Ba₂Cl₂Te [#164] by ML-r2SCAN+rVV10 -> average LTC at 300 K excluding isotope scattering, from r2SCAN Boltzmann transport calculations 2.72 W/mK
AlGaSb (12.5% Al)/InAlP (75% In) interface grown on GaSb(001) by ML-HSE06 with spin–orbit coupling (remark: this method failed a lab check) -> Ec(In₀.₇₅Al₀.₂₅P) - Ec(Al₀.₁₂₅Ga₀.₈₇₅Sb) -0.27 eV
AuN₃Pd₂Te₂ [#2] by ML-r²SCAN -> αV/3 at 300 K 15.4 10⁻⁶/K
Ge₃Hf₂Si [#20], one germanium and one silicon atom with their lattice sites swapped, charge: 0 by ML-r²SCAN -> energy required to interchange two atoms on nearby lattice sites 0.00 eV